Estimates, from a fitted model

Columns: ML-estimated Debye θ [K]; ML-estimated melting point [K]; ML-estimated room-temperature thermal conductivity [W/(m K)]; ML-estimated mean atomic volume [Å³ per atom]; ML-estimated highest phonon frequency [cm⁻¹]
WNi2Tl2, 195 1179 12.1 17.40 270
YSbPt0.9Ru0.1, 278 1865 1.77 22.8 200
Ti3N (Pm-3n), 483 2138 13.9 13.71 600
Ru2Ta, 338 2360 16.1 15.00 250
Ba2ZnTe0.5Mo0.5O6, 365 1702 1.99 13.70 780
Rh0.2Ga0.8GdSc, 260 1489 4.65 23.4 230
BaLa0.04Y1.96NiO5, 391 2249 2.54 13.66 770
Rb0.5Cs0.5Br, 138 889 0.93 40.7 90